| Formula | Method | Remark | Effective work function (EWF) [eV] |
|---|---|---|---|
| crystalline WC on amorphous HfSiO4 with 2 O/nm² between them | ML-r2SCAN | a learned potential made the glass; this method failed a lab check | 5.17 |
| CdHf/hafnium oxide, interfacial oxygen 2 nm⁻² | ML-r2SCAN | a learned potential made the glass; this method failed a lab check | 3.60 |
| largely disordered Re$_3$Ta/zirconia | ML-r2SCAN | a learned potential made the glass; this method failed a lab check | 4.02 |
| In$_3$W/zirconia | ML-r2SCAN | a learned potential made the glass; this method failed a lab check | 4.06 |
| In3Re on amorphous Al2O3 | ML-r2SCAN | a learned potential made the glass; this method failed a lab check | 4.02 |
| Sb3Os on amorphous HfO2 with 4.5 O/nm² between them | ML-r2SCAN | a learned potential made the glass; this method failed a lab check | 5.06 |
| crystalline HfSbN$_2$/zirconia, interfacial oxygen 7 nm⁻² | ML-r2SCAN | a learned potential made the glass; this method failed a lab check | 4.72 |
| largely disordered HfPb/hafnium oxide, interfacial oxygen 2 nm⁻² | ML-r2SCAN | a learned potential made the glass; this method failed a lab check | 3.59 |
| crystalline IrNi/hafnium oxide, interfacial oxygen 7 nm⁻² | ML-r2SCAN | a learned potential made the glass; this method failed a lab check | 5.86 |
| crystalline AlW on amorphous ZrO2 with 4.5 O/nm² between them | ML-r2SCAN | a learned potential made the glass; this method failed a lab check | 3.83 |
| CdCo/hafnium silicate | ML-r2SCAN | a learned potential made the glass; this method failed a lab check | 4.00 |
| crystalline Ti$_3$YN$_4$/hafnium oxide | ML-r2SCAN | a learned potential made the glass; this method failed a lab check | 3.54 |
| Ir3Ti on amorphous ZrO2 with 2 O/nm² between them | ML-r2SCAN | a learned potential made the glass; this method failed a lab check | 4.65 |
| crystalline TaWC$_2$/hafnium oxide | ML-r2SCAN | a learned potential made the glass; this method failed a lab check | 4.04 |
| WSi$_3$/alumina | ML-r2SCAN | a learned potential made the glass; this method failed a lab check | 4.19 |
| largely disordered Mo$_3$La/alumina, interfacial oxygen 2 nm⁻² | ML-r2SCAN | a learned potential made the glass; this method failed a lab check | 3.33 |
| Cd$_3$Si/alumina, interfacial oxygen 4.5 nm⁻² | ML-r2SCAN | a learned potential made the glass; this method failed a lab check | 4.71 |
| BaTa on amorphous SiO2 | ML-r2SCAN | a learned potential made the glass; this method failed a lab check | 2.79 |
| crystalline Zr$_3$Pb/zirconia, interfacial oxygen 7 nm⁻² | ML-r2SCAN | a learned potential made the glass; this method failed a lab check | 3.56 |
| Sr$_3$Al/zirconia | ML-r2SCAN | a learned potential made the glass; this method failed a lab check | 3.53 |
| BaSc/hafnium oxide | ML-r2SCAN | a learned potential made the glass; this method failed a lab check | 3.24 |
| crystalline Hf$_3$YN$_4$/silica | ML-r2SCAN | a learned potential made the glass; this method failed a lab check | 4.21 |
| crystalline Ni$_3$WC$_4$/zirconia, interfacial oxygen 2 nm⁻² | ML-r2SCAN | a learned potential made the glass; this method failed a lab check | 4.21 |
| W$_3$Ta/hafnium silicate | ML-r2SCAN | a learned potential made the glass; this method failed a lab check | 4.19 |